YSi (111) deposited on NaF (100) by ML-r2SCAN+rVV10 with HSE06 band edges (remark: this method failed a lab check) => E$_c$ − E$_F$ at the interface 2.2 eV
Pm-3m Sr3SnO(100) on Pn-3m Cu2O(110) by ML-r2SCAN+rVV10 with HSE06 band edges (remark: this method failed a lab check) => E$_c$ − E$_F$ at the interface 0.5 eV
Ti$_2$AlC (0001) deposited on SnF$_4$ (001) by ML-r2SCAN+rVV10 with HSE06 band edges (remark: this method failed a lab check) => E$_c$ − E$_F$ at the interface 0.0 eV
Ag (100) deposited on PbTi$_3$O$_7$ (001), fit 2 by ML-r2SCAN+rVV10 with HSE06 band edges (remark: this method failed a lab check) => E$_c$ − E$_F$ at the interface 0.8 eV
LaS (100) deposited on Ca$_2$SnO$_4$ (010) by ML-r2SCAN+rVV10 with HSE06 band edges (remark: this method failed a lab check) => E$_c$ − E$_F$ at the interface 0.4 eV
MoSi$_2$ (001) deposited on CaBr$_2$ (100) by ML-r2SCAN+rVV10 with HSE06 band edges (remark: this method failed a lab check) => E$_c$ − E$_F$ at the interface 2.8 eV
WC (10-10) deposited on AlInN$_2$ (010) [wurtzite (10-10)] by ML-r2SCAN+rVV10 with HSE06 band edges (remark: this method failed a lab check) => E$_c$ − E$_F$ at the interface 0.3 eV
Bi$_3$Se$_4$ (0001) deposited on In$_2$Si$_2$O$_7$ (110) by ML-r2SCAN+rVV10 with HSE06 band edges (remark: this method failed a lab check) => E$_c$ − E$_F$ at the interface 1.4 eV
PdAs$_2$ (110) deposited on TiS$_3$ (001) by ML-r2SCAN+rVV10 with HSE06 band edges (remark: this method failed a lab check) => E$_c$ − E$_F$ at the interface 0.3 eV
Mg (10-11) deposited on GdNbO$_4$ (22-1), fit 3 by ML-r2SCAN+rVV10 with HSE06 band edges (remark: this method failed a lab check; 4f levels left out) => E$_c$ − E$_F$ at the interface 0.6 eV
Nb$_3$B$_4$ (011) deposited on SrF$_2$ (111) by ML-r2SCAN+rVV10 with HSE06 band edges (remark: this method failed a lab check) => E$_c$ − E$_F$ at the interface 2.1 eV
Hf (0001) deposited on ZnPdF$_6$ (01-12) by ML-r2SCAN+rVV10 with HSE06 band edges (remark: this method failed a lab check) => E$_c$ − E$_F$ at the interface 0.8 eV
Au (111) deposited on ScAlO$_3$ (100) by ML-r2SCAN+rVV10 with HSE06 band edges (remark: this method failed a lab check) => E$_c$ − E$_F$ at the interface 3.1 eV
Ag (111) deposited on Si$_2$N$_2$O (110) by ML-r2SCAN+rVV10 with HSE06 band edges (remark: this method failed a lab check) => E$_c$ − E$_F$ at the interface 4.3 eV
TiW (110) [bcc (110)] deposited on Bi$_2$Te$_3$ (0001) by ML-r2SCAN+rVV10 with HSE06 band edges (remark: this method failed a lab check) => E$_c$ − E$_F$ at the interface -0.6 eV
hexagonal C (0001) deposited on InGaP$_2$ (100) [zincblende (110)] by ML-r2SCAN+rVV10 with HSE06 band edges (remark: this method failed a lab check) => E$_c$ − E$_F$ at the interface 0.8 eV
Zr$_2$Ni (211) deposited on hexagonal GaN (10-10) by ML-r2SCAN+rVV10 with HSE06 band edges (remark: this method failed a lab check) => E$_c$ − E$_F$ at the interface 0.9 eV
YAg (111) deposited on AlF$_3$ (01-12) by ML-r2SCAN+rVV10 with HSE06 band edges (remark: this method failed a lab check) => E$_c$ − E$_F$ at the interface 2.3 eV
Fm-3m Cu(111) on I4/mcm KN3(100) by ML-r2SCAN+rVV10 with HSE06 band edges (remark: this method failed a lab check) => E$_c$ − E$_F$ at the interface 2.5 eV
Ti$_2$C (110) deposited on RbTmO$_2$ (0001) by ML-r2SCAN+rVV10 with HSE06 band edges (remark: this method failed a lab check; 4f levels left out) => E$_c$ − E$_F$ at the interface 4.4 eV
NbC (100) deposited on cubic ZrO$_2$ (110) by ML-r2SCAN+rVV10 with HSE06 band edges (remark: this method failed a lab check) => E$_c$ − E$_F$ at the interface 1.3 eV
Rh$_2$P (100) deposited on AgScO$_2$ (01-12) by ML-r2SCAN+rVV10 with HSE06 band edges (remark: this method failed a lab check) => E$_c$ − E$_F$ at the interface 1.5 eV
Ca (111) deposited on c-BN (110) by ML-r2SCAN+rVV10 with HSE06 band edges (remark: this method failed a lab check) => E$_c$ − E$_F$ at the interface 2.4 eV
WC (10-10) deposited on NaMgF$_3$ (001) by ML-r2SCAN+rVV10 with HSE06 band edges (remark: this method failed a lab check) => E$_c$ − E$_F$ at the interface 4.1 eV
Ti (0001) deposited on PbSb$_2$O$_6$ (10-11) by ML-r2SCAN+rVV10 with HSE06 band edges (remark: this method failed a lab check) => E$_c$ − E$_F$ at the interface 0.4 eV
Sb (0001) deposited on BaF$_2$ (111), fit 2 by ML-r2SCAN+rVV10 with HSE06 band edges (remark: this method failed a lab check) => E$_c$ − E$_F$ at the interface 4.0 eV
Pd (100) deposited on As$_2$Te$_3$ (001) by ML-r2SCAN+rVV10 with HSE06 band edges (remark: this method failed a lab check) => E$_c$ − E$_F$ at the interface 0.2 eV
Zr$_3$O (0001) deposited on LaVO$_4$ (011) by ML-r2SCAN+rVV10 with HSE06 band edges (remark: this method failed a lab check) => E$_c$ − E$_F$ at the interface 0.7 eV
PtCoO$_2$ (0001) deposited on Gd$_3$NbO$_7$ (010) by ML-r2SCAN+rVV10 with HSE06 band edges (remark: this method failed a lab check; 4f levels left out) => E$_c$ − E$_F$ at the interface 2.3 eV
NiSi$_2$ (111) deposited on LiNbO$_2$ (0001) by ML-r2SCAN+rVV10 with HSE06 band edges (remark: this method failed a lab check) => E$_c$ − E$_F$ at the interface 2.2 eV
B$_{13}$C$_2$ (0001) deposited on Cu$_3$AsS$_4$ (010) by ML-r2SCAN+rVV10 with HSE06 band edges (remark: this method failed a lab check) => E$_c$ − E$_F$ at the interface 0.5 eV
CuAu (110) deposited on Zn$_3$Mo$_2$O$_9$ (001) by ML-r2SCAN+rVV10 with HSE06 band edges (remark: this method failed a lab check) => E$_c$ − E$_F$ at the interface 1.5 eV